Machine-learning estimates, not calculations

ML-estimated hybrid DFT (HSE06) predicts that the Cl_O-W_Ge complex in α-quartz germanium dioxide (remark: shallow levels aren't counted) has a (3+/2+) thermodynamic transition level above the valence band edge of 2.12 eV.

ML-hybrid DFT (HSE06) predicts that interstitial Pd (Pd_i) diffusion in diamond-cubic carbon (q = +2) has a migration barrier of 3.63 eV.

ML-hybrid DFT (HSE06) gives the P_N-Mn_i complex in wurtzite gallium nitride an E_b (positive if bound) for (P_N–Mn_i)× formed from P_N× + Mn_i× of 0.21 eV.

estimated hybrid DFT (HSE06) gives a Cr interstitial defect adjacent to a vanadium interstitial defect in diamond cubic silicon an E_b (positive if bound) for Fermi level at the conduction band minimum of 1.11 eV.

estimated hybrid DFT (HSE06) gives the Ag_C-F_C complex in 4H-silicon carbide an E_b (positive if bound) for neutral defects of 4.28 eV.

estimated DFT (r2SCAN) predicts that interstitial Pt (Pt_i) diffusion in orthorhombic disilicon dinitride oxide (q = +1) has a migration barrier of 0.8 eV.

surrogate hybrid DFT (HSE06) gives the Li_Hf-Sr_Hf complex in monoclinic hafnium oxide (P21/c) an E_b (positive if bound) for Fermi level at the conduction band minimum of -0.89 eV.

ML-predicted hybrid DFT (HSE06) gives C on B's site next to interstitial Cr in BN (F-43m) (remark: shallow levels aren't counted) a (+/0) thermodynamic transition level above the valence band edge of 3.95 eV.

estimated hybrid DFT (HSE06) predicts that substitutional Cu on the Ga site adjacent to a vanadium interstitial defect in ZB gallium arsenide (remark: shallow levels aren't counted) has a (+/0) thermodynamic transition level above the valence band edge of 0.28 eV.

surrogate hybrid DFT (HSE06) predicts that the B_In-Mg_In complex in CuAu-I ordered In0.5Ga0.5As (P-4m2) (chemically ordered alloy) has an E_b (positive if bound) for Fermi level in the middle of the gap of 0 eV.

ML-estimated hybrid DFT (HSE06) gives In on La's site next to Zr on La's site in hexagonal La2O3 (P-3m1) an E_b (positive if bound) for (In_La–Zr_La)′ formed from In_La′′ + Zr_La• of 0.5 eV.

ML-hybrid DFT (HSE06) gives the Mg_Si-Sn_Ge complex in zinc-blende Si0.5Ge0.5 (chemically ordered alloy) (remark: shallow levels aren't counted) a (-/2-) thermodynamic transition level below the conduction band edge of 0.55 eV.

estimated hybrid DFT (HSE06) predicts that the Si_O-Si_Sn complex in alpha-tin monoxide (P4/nmm) has an E_b (positive if bound) for (Si_O–Si_Sn)•••• formed from Si_O•••• + Si_Sn× of 1.23 eV.

ML-predicted hybrid DFT (HSE06) predicts that the Hf_Zn-Na_i complex in sphalerite zinc selenide has an E_b (positive if bound) for (Hf_Zn–Na_i)•• formed from Hf_Zn• + Na_i• of -0.28 eV.

ML-predicted hybrid DFT (HSE06) predicts that the Mo_Zn-Se_O complex in B4 zinc oxide has an E_b (positive if bound) for (Mo_Zn–Se_O)••• formed from Mo_Zn••• + Se_O× of 0.05 eV.

surrogate hybrid DFT (HSE06) predicts that the V_O-Cr_i complex in m-zirconia has an E_b (positive if bound) for (V_O–Cr_i)• formed from V_O• + Cr_i× of 1.26 eV.

surrogate hybrid DFT (HSE06) gives the As_O-Y_Sc complex in cubic scandium oxide (remark: shallow levels aren't counted) a (5+/3+) thermodynamic transition level above the valence band edge of 1.42 eV.

ML-hybrid DFT (HSE06) predicts that Al on Sn's site next to C on O's site in rutile SnO2 (P42/mnm) has an E_b (positive if bound) for Fermi level at the conduction band minimum of 0.61 eV.

ML-estimated hybrid DFT (HSE06) predicts that Hf on Al's site next to Ta on Al's site in wurtzite AlN (P63mc) has an E_b (positive if bound) for (Hf_Al–Ta_Al)× formed from Hf_Al× + Ta_Al× of 1.28 eV.

surrogate hybrid DFT (HSE06) predicts that C on O's site next to Sn on Al's site in alpha-Al2O3 (R-3c) (remark: shallow levels aren't counted) has a (+/0) thermodynamic transition level above the valence band edge of 2.84 eV.

ML-estimated hybrid DFT (HSE06) gives the Br_O-V_In complex in bixbyite indium oxide (remark: shallow levels aren't counted) a (+/0) thermodynamic transition level above the valence band edge of 1.66 eV.

estimated hybrid DFT (HSE06) gives the Re_In-Ta_In complex in IGZO (P2/m) (chemically ordered alloy) (remark: shallow levels aren't counted) a (3+/2+) thermodynamic transition level above the valence band edge of 2.27 eV.

ML-estimated hybrid DFT (HSE06) gives the Li_i-Mn_i complex in ZB indium phosphide (remark: shallow levels aren't counted) a (3+/2+) thermodynamic transition level below the conduction band edge of 1.21 eV.

ML-estimated hybrid DFT (HSE06) gives the C_Zr-N_O complex in ordered Hf0.5Zr0.5O2 (Pc) (chemically ordered alloy) (remark: shallow levels aren't counted) a (4+/3+) thermodynamic transition level above the valence band edge of 1.48 eV.